At the ML-r²SCAN level, Sc2In6SnTe4Se (space group F-43m) shows a formation enthalpy of -0.6 eV per atom.
According to ML-r2SCAN+rVV10, Ag6Te68Se26 glass (remark: a learned potential made the glass) has a per-atom formation energy of 0.1 eV per atom.
At the ML-r2SCAN with HSE06 band edges level, the interface between TiZn2 and InP(100) (remark: this method failed a lab check) shows an E_c − E_F at the interface of 0.3 eV.
According to ML-r2SCAN+rVV10, Ag5BiSe4 (space group C2/m, No. 12) (remark: without LO-TO splitting) has a highest phonon wavenumber at q = 0 (without LO–TO splitting) of 174 cm⁻¹.
According to ML-r²SCAN, the X1-Lu2SiO5(100) surface (from the bulk band edges) has an ionization potential of 6.4 eV.
At the ML-HSE level, Li8AsF5 (space group P-6m2) shows a predicted band gap of 2.7 eV.
At the ML-r²SCAN level, the LaNi4Ag(100) surface (space group F-43m, No. 216) shows an E_ads of HCOO (r2SCAN) of -3.1 eV.
According to ML-r2SCAN+rVV10, amorphous Fe81Ca13In6 oxynitride with 23% N (remark: a learned potential made the glass) has a mass density (ρ) of 5.0 g cm⁻³.
At the ML-r²SCAN level, MoCuP2 (space group P63/mmc, No. 194) shows a Drude plasma frequency of 3.9 eV.
At the ML-r²SCAN level, nickel containing dissolved indium at 750 kelvin shows a free energy of grain boundary segregation of -0.7 eV.
At the ML-r2SCAN+rVV10 with HSE06 band edges level, cubic CdSe(100) covered by tetragonal ZnF2(100), lattice match 3 shows a valence band discontinuity ΔE_v (positive if higher in ZnF2) of -3.6 eV.
At the ML-r²SCAN level, Y4AlAg3SnPd2 (space group P31m) shows a Drude plasma frequency of 2.8 eV.
At the ML-r2SCAN on a learned potential's paths level, lanthanum diffusion via vacancies in La6Zr21C26 (space group Fm-3m, No. 225) (path: the easiest) shows a migration energy of 2.3 eV.
According to ML-r²SCAN, Lu2Ti3Mn2SbC6 (space group Amm2, No. 38) has an elastic shear modulus of 98 GPa.
At the ML-r2SCAN+rVV10 with HSE06 band edges level, a film of NaCl-type ThGe(100) on orthorhombic Ag2BaSnSe4(001), lattice match 3 (remark: this method failed a lab check) shows an E_c − E_F at the interface of 0.6 eV.
According to ML-r2SCAN+U+rVV10, TiOF (space group Pmmn, No. 59) has a predicted band gap of 1.3 eV.
According to ML-r²SCAN, CoAl3 (space group Pm-3m, No. 221) has an α_V/3 at 300 K of 12 ppm/K.
At the ML-r2SCAN with HSE06 band edges level, a lithium substitutional on zinc in Sr2ZnS3 (space group Pnma, No. 62) (remark: further charges may be stable) shows a (1-/0) thermodynamic transition level above the valence band edge of 0.5 eV.
According to an ML model of the study of adsorption in HSE06 (starting from r2SCAN+rVV10's structures), the (001) surface of Ca3Mg7Au4 (space group C2/m) has a HSE06 ΔE_ads(S) of -2.2 eV.
According to ML-r2SCAN, quasi-harmonic to first order, Nb10N7 (space group C2/m, No. 12) has a direction-averaged linear expansion coefficient α_L(300 K) computed with the r2SCAN functional of 6 ppm/K.
According to ML-HSE06+D3, W2TeSe3 (space group P63/mmc, No. 194) has a predicted band gap of 1.3 eV.
At the ML-r2SCAN on a learned potential's paths level, scandium diffusion via vacancies in Sc5Si3 (space group P63/mcm, No. 193) (path: the easiest) shows a migration energy of 1.3 eV.
At the ML-r2SCAN with HSE06 band edges level, antisite vanadium on the tin sublattice in ZrV8SnO24 (space group C2/c, No. 15) (optimal growth conditions for forming the defect) (remark: further charges may be stable) shows a formation energy with the Fermi level at midgap of 0.0 eV.
According to ML-r²SCAN, Ca3Sc2Sn4O14 (space group C2, No. 5) has a high-frequency relative permittivity of 3.6.